Surrogate-model predictions

* corundum (Al2O3), Se at the O position complexed with Zn at the Al position (Se_O–Zn_Al): ML-HSE pair binding energy (positive if bound) for (Se_O–Zn_Al)^{•} formed from Se_O^{••} + Zn_Al′ 1.64 eV
* HfZrO4 [No. 7], Co interstitial complexed with a H interstitial (Co_i–H_i), an ordered alloy: ML-predicted HSE pair binding energy (positive if bound) for (Co_i–H_i)′′ formed from Co_i′ + H_i′ 0.37 eV